Crystal	Space group	Case	Functional	Remark	Result
Tl(0001) on CaF2(111) (fluorite structure)	-	-	ML-r2SCAN+rVV10 with HSE06 band edges	-	n-type barrier height 3.2 eV
a-ZrO2 with a CoRh metal gate	-	-	ML-r2SCAN	a learned potential made the glass; this method failed a lab check	Φm,eff 4.7 eV
La2MgVO6	R-3, No. 148	-	ML-r2SCAN+U	-	predicted energy gap 1.2 eV
BeGaSb9Te19As4	R3m, No. 160	Ga–Be antisite pair, charge: 0	ML-r2SCAN+rVV10	-	formation energy of a close antisite pair 0.0 eV